| formula | symmetry | theory | resistivity scaling figure of merit ρλ for the best axis [×10⁻¹⁶ Ω m²] |
|---|---|---|---|
| Sr6In8Sn4Pt9Au3 | I4/mmm | ML-DFT-r2SCAN | 14.5 |
| orthorhombic scandium tin selenide Sc7SnSe12 | Fmm2 | ML-r2SCAN+rVV10 | 68.3 |
| orthorhombic hafnium lithium silicide Hf3Li2Si3 | Cmcm | ML-DFT-r2SCAN | 21.0 |
| rhombohedral Ba-Rh-Ag compound Ba6RhAg | R-3 | ML-DFT-r2SCAN | 41.7 |
| HfZrTiSc | Cmmm | ML-DFT-r2SCAN | 11.8 |
| triclinic La2TaGa2SiRh3 | P1 | ML-DFT-r2SCAN | 18.5 |
| orthorhombic Hf-Ta-Co compound Hf2TaCo2 | Immm | ML-DFT-r2SCAN | 9.4 |
| tetragonal Sr-W-Sn compound SrW2Sn2 | I4/mmm | ML-DFT-r2SCAN | 17.2 |
| monoclinic Ba2Mo2Si2B | C2/m | ML-DFT-r2SCAN | 20.1 |
| hexagonal platinum copper gold carbide Pt6CuAuC2 | P6/mmm | ML-DFT-r2SCAN | 9.6 |
| tetragonal Ca-Zn-Pt-Sn compound Ca2ZnPt7Sn3 | I-4m2 | ML-DFT-r2SCAN | 18.0 |
| monoclinic Y-Ti-Zn compound Y2Ti2Zn | C2/c | ML-DFT-r2SCAN | 32.8 |
| monoclinic palladium silicide Pd5Si3 | C2/c | ML-DFT-r2SCAN | 16.7 |
| Hf3Mn2Ga4 | C2/m | ML-DFT-r2SCAN | 23.0 |
| orthorhombic Ti-Pd compound Ti5Pd | Pnnm | ML-DFT-r2SCAN | 15.7 |
| triclinic Ti12Mn2Ge5Sb2Mo | P-1 | ML-DFT-r2SCAN | 22.1 |
| tetragonal Sr3Sc4In7Cu3Pd | P4/mmm | ML-DFT-r2SCAN | 15.0 |
| hexagonal Pd6Ge2Sb | P-62m | ML-DFT-r2SCAN | 17.0 |
| tetragonal niobium sodium arsenide NbNaAs | P4/nmm | ML-DFT-r2SCAN | 16.5 |
| monoclinic Sr-Al-Sn compound Sr5Al2Sn5 | C2/m | ML-DFT-r2SCAN | 22.7 |
| Sr2La3Fe7 | P-62m | ML-DFT-r2SCAN | 29.6 |
| orthorhombic Zr-Mn-In compound Zr6Mn2In | Immm | ML-DFT-r2SCAN | 23.3 |
| Zr3Ga3InGe2 | P-62m | ML-DFT-r2SCAN | 24.4 |
| trigonal V-Mo-Cr compound V4Mo2Cr3 | P-3m1 | ML-DFT-r2SCAN | 9.6 |
| monoclinic Y9AlIn6Ag9B2 | P21/m | ML-DFT-r2SCAN | 17.8 |
| orthorhombic Ba6ZrSi23Rh40 | Pmma | ML-DFT-r2SCAN | 20.3 |
| tetragonal titanium palladium platinum silicide Ti2PdPt4Si3 | P-4m2 | ML-DFT-r2SCAN | 17.9 |
| Y4CdIrS2 | P2/m | ML-DFT-r2SCAN | 18.0 |
| Hf2RhCu | Cmcm | ML-DFT-r2SCAN | 14.7 |
| tetragonal La-Hf-Al-Co compound La4HfAlCo6 | P4/mmm | ML-DFT-r2SCAN | 17.4 |
| tetragonal Ti-Sc-In compound TiScIn2 | P4/mmm | ML-DFT-r2SCAN | 17.3 |
| tetragonal Co-Ta-Ru compound CoTa2Ru3 | P4/mmm | ML-DFT-r2SCAN | 13.7 |